Approximate values from a learned model for real and hypothetical materials (not first-principles results):

We ran ML-r2SCAN+rVV10 on Ca5Sb5MoAu2 (space group C2/m) and found that its predicted electronic band gap is 0.00 eV. We ran ML-HSE06 on Na₂Se₂O₇ (space group P-1) and found that its ε_∞ is 2.49. When In0.5625Al0.3125Ga0.125As/Al0.75Ga0.25As0.6875Sb0.3125 on GaAs(001) is calculated with ML-HSE06 with spin–orbit coupling (remark: this method failed a lab check), the valence band offset ΔE_v (positive if lower in Al₀.₇₅Ga₀.₂₅As₀.₆₈₇₅Sb₀.₃₁₂₅) is -0.13 eV. When V₅Ge₃C (space group P6₃/mcm) is calculated with ML-r²SCAN, the modulus of elasticity in shear is 119 GPa.